## K5AuC12(GeH4)2 in P-3m1
ML-DFT (r2SCAN) results
modulus of elasticity in shear: 30 GPa

## AgMgPd₈Zn₆ in I4mm
ML-DFT (r2SCAN) results
modulus of elasticity in shear: 51 GPa

## KLa3O5 in Pnma
ML-DFT (r2SCAN) results
modulus of elasticity in shear: 29 GPa

## Cs3Rb3SnTePb3 in P-1
ML-r²SCAN+rVV10 results
modulus of elasticity in shear: 5 GPa

## Al₆ILiSb₆ in Pmn2₁
ML-r²SCAN+rVV10 results
modulus of elasticity in shear: 23 GPa

## Zn5TeSe3S in Pma2
ML-DFT (r2SCAN) results
modulus of elasticity in shear: 30 GPa

## Ba₄Mg₂MnMo₂O₁₈Sr₂Ti in Immm
ML-r²SCAN+U results
modulus of elasticity in shear: 97 GPa

## Li4Tm4Cu8AsP7 in P-3m1
ML-DFT (r2SCAN) results
modulus of elasticity in shear: 64 GPa